Estimates, from a fitted model

ML-estimated electronic permittivity
K4AgW2Cl13 3.37
Na8N2O 3.86
Mg0.3Nb1.7Pb1.83O6.39 (Fd-3m) 5.6
Cd0.92Zn0.08As2 (I4122) 11.4
TaTl0.96Li0.04Ge3O9 3.39
AsAuO4 3.74
K3MgO2 2.95
AlAs0.99Sb0.01 8.2
Mg0.9Be0.1SiP2 7.6
RbGeTaO5 3.42
LiBr0.8Cl0.2 3.05
Tb3AlInSb3As2 12.6
Cl2Xe 3.96
Si0.4Ge0.6Br4 3.48
InTeSbO2 9.5
Ge0.94Al0.06S (Pnma) 10.5
LiNbO5Si 3.68
KC3 2.81
MgTi0.9Zr0.1O3 4.38
AlCrO4 4.28
HoFeAsO 11.9
As2Ga9Sb7 13.8
H4Pb0.9Cu0.1I3N 4.45
Sr0.96Ba0.04I2 (P-3m1) 3.63